{"compound": "Al3As2LiSi", "space_group": "P3m1", "method": "ML-r2SCANh", "electronic dielectric constant": 9}
{"compound": "Ag2Fe3O14P4", "space_group": "P-1", "method": "ML-HSE06 hybrid DFT", "electronic dielectric constant": 3.1}
{"compound": "elpasolite BiBr6Cs2Na", "method": "ML-r2SCAN meta-GGA", "ion-clamped dielectric constant (r²SCAN)": 3.4}
{"compound": "GeO4Sn2", "space_group": "Pc", "method": "ML-r2SCANh", "electronic dielectric constant": 4.8}
{"compound": "BeZn2Ge6As2P4", "space_group": "P1", "method": "ML-r2SCAN and r2SCAN+rVV10", "electronic dielectric constant": 12}
{"compound": "Nb4O15Sr5", "space_group": "P-3c1", "method": "ML-HSE06 hybrid DFT", "electronic dielectric constant": 4.2}
{"compound": "NiSeO4", "space_group": "P21/c", "method": "ML-HSE06 hybrid DFT", "electronic dielectric constant": 3.3}
{"compound": "La2NiRuO6", "space_group": "R-3", "method": "ML-r2SCAN+U and HSE06", "electronic dielectric constant": 5.6}
{"compound": "Gd12O20Pt", "space_group": "I23", "method": "ML-r2SCAN meta-GGA", "ion-clamped dielectric constant (r²SCAN)": 4.5}
{"compound": "KLuS4Si", "space_group": "P2_1/c", "method": "ML-r2SCAN meta-GGA", "ion-clamped dielectric constant (r²SCAN)": 4.3}
{"compound": "Cu3In3Se8Si", "space_group": "P-4", "method": "ML-r2SCAN meta-GGA", "electronic dielectric constant": 9}
{"compound": "NaAgCdS2", "space_group": "P3m1", "method": "ML-r2SCAN meta-GGA", "ion-clamped dielectric constant (r²SCAN)": 6.0}
{"compound": "Ge2SSe3", "space_group": "P-6", "method": "ML-HSE06 hybrid DFT", "electronic dielectric constant": 5.5}
{"compound": "Al2As7Cd3RbSi2", "space_group": "Imm2", "method": "ML-HSE06 hybrid DFT", "electronic dielectric constant": 9}
{"compound": "C15H12N4O", "space_group": "P-1", "method": "ML-HSE06 hybrid DFT", "electronic dielectric constant": 3.1}
{"compound": "Ba3Co8O32RaV8", "space_group": "Cm", "method": "ML-HSE06, on the structure from r2SCAN+U", "electronic dielectric constant": 4.1}
{"compound": "Ge2O15Pd3SiSr3", "space_group": "C2/c", "method": "ML-r2SCAN meta-GGA", "electronic dielectric constant": 5.0}
{"compound": "AuLiO3", "space_group": "R-3", "method": "ML-r2SCAN meta-GGA", "electronic dielectric constant": 6.2}
{"compound": "Sc2ZnZrO6", "space_group": "P3m1", "method": "ML-r2SCAN meta-GGA", "ion-clamped dielectric constant (r²SCAN)": 4.5}
{"compound": "Ge2KTe3Tl", "space_group": "Cc", "method": "ML-r2SCAN and r2SCAN+rVV10", "electronic dielectric constant": 11}
{"compound": "C19H15O2P", "space_group": "P-1", "method": "ML-HSE06 hybrid DFT", "electronic dielectric constant": 2.9}
{"compound": "Ba2CaPSb", "space_group": "Cmc2_1", "method": "ML-r2SCAN meta-GGA", "electronic dielectric constant": 7.5}
{"compound": "CoHg3O6Sc", "space_group": "C2/c", "method": "ML-HSE06 hybrid DFT", "electronic dielectric constant": 5.4}
{"compound": "AgAlTe4Zn2", "space_group": "I-42m", "method": "ML-HSE06 hybrid DFT", "electronic dielectric constant": 7.4}
{"compound": "Na3O14V5", "space_group": "P31m", "method": "ML-r2SCAN meta-GGA", "ion-clamped dielectric constant (r²SCAN)": 4.6}
{"compound": "Cu4O5", "space_group": "C2", "method": "ML-HSE06 hybrid DFT", "electronic dielectric constant": 10}
{"compound": "BaSe3Zn2", "space_group": "P-3m1", "method": "ML-HSE06 hybrid DFT", "electronic dielectric constant": 6.2}
{"compound": "Ag5F2Se4V", "space_group": "Amm2", "method": "ML-HSE06 hybrid DFT", "electronic dielectric constant": 9}
{"compound": "As3CdPSi2Zn", "space_group": "P1", "method": "ML-HSE06, on the structure from r2SCANh", "ε∞ (HSE06)": 10}
{"compound": "ClI2Sb", "space_group": "P-3", "method": "ML-r2SCAN and r2SCAN+rVV10", "electronic dielectric constant": 5.4}
{"compound": "Bi4Nb2O3S11Sr3", "space_group": "P-1", "method": "ML-r2SCANh", "electronic dielectric constant": 7.5}
{"compound": "VAs2O4", "space_group": "P42/mbc", "method": "ML-r2SCAN meta-GGA", "electronic dielectric constant": 5.0}